Surrogate-model predictions

crystal & method & remark & result \\
\hline
MoSi$_{2}$(001) deposited on NiO(100) & ML-r²SCAN+rVV10 & this method failed a lab check: work of separation & ideal work of separation (W$_{sep}$) 1.4 J/m2 \\
HfIr$_{3}$(111) deposited on Ti$_{5}$Al$_{2}$C$_{3}$(0001) & ML-r²SCAN+rVV10 & - & ideal work of separation (W$_{sep}$) 5.6 J/m2 \\
CuGaS$_{2}$(101) deposited on TcP$_{3}$(100) & ML-r²SCAN+rVV10 & - & ideal work of separation (W$_{sep}$) 0.8 J/m2 \\
AlInN$_{2}$(010) [wurtzite (10-10)] deposited on SnS$_{2}$(0001) & ML-r²SCAN+rVV10 & - & ideal work of separation (W$_{sep}$) 0.5 J/m2 \\
In(110) deposited on SrZnO$_{2}$(001) & ML-r²SCAN+rVV10 & this method failed a lab check: work of separation & ideal work of separation (W$_{sep}$) 1 J/m2 \\
TiH$_{2}$(101) deposited on Ta$_{2}$Ni(211) & ML-r²SCAN+rVV10 & - & ideal work of separation (W$_{sep}$) 3.5 J/m2 \\
Pnma PtSi(100) on C2/c NdNbO4(010) & ML-r²SCAN+rVV10 & this method failed a lab check: work of separation & ideal work of separation (W$_{sep}$) 1.2 J/m2 \\
Ru$_{5}$Si$_{3}$(010) deposited on Ta$_{2}$C(01-11) & ML-r²SCAN+rVV10 & - & ideal work of separation (W$_{sep}$) 4.1 J/m2 \\
YB$_{2}$(10-11) deposited on CuSe$_{2}$(010) & ML-r²SCAN+rVV10 & - & ideal work of separation (W$_{sep}$) 2.4 J/m2 \\
Mo(110)–TiSi(110) (FeB structure) interface & ML-r²SCAN+rVV10 & this method has passed no lab check, and failed one on pairs that react & separation work 3.9 J/m2 \\
TiSe(10-10) deposited on fcc Co(110) & ML-r²SCAN+rVV10 & - & ideal work of separation (W$_{sep}$) 2.8 J/m2 \\
BPO$_{4}$(100) deposited on InSb(100) & ML-r²SCAN+rVV10 & - & ideal work of separation (W$_{sep}$) 0.2 J/m2 \\
Re(0001)–BaWO$_{4}$(101) (scheelite structure) interface & ML-r²SCAN+rVV10 & this method failed a lab check: a work of adhesion's change between two substrates & separation work 0.6 J/m2 \\
Al(100) deposited on Zr$_{3}$Si(100) & ML-r²SCAN+rVV10 & - & ideal work of separation (W$_{sep}$) 3.2 J/m2 \\
AlP(111)A deposited on Si(111) & ML-r²SCAN+rVV10 & - & ideal work of separation (W$_{sep}$) 1.9 J/m2 \\
NbP(001) deposited on SrTl(100) & ML-r²SCAN+rVV10 & - & ideal work of separation (W$_{sep}$) 2.6 J/m2 \\